# A fitted model's guesses for known or invented materials (not calculations)

Crystal; Symmetry; Theory; Result
Mg2BTiO6; R3; ML-r²SCAN+U; phonon free energy Fph(298 K) 64 meV atom⁻¹
Li2Te6O13; C2/m; ML-r²SCAN; predicted logarithmic volume derivative of the minimum direct bandgap 0.03 eV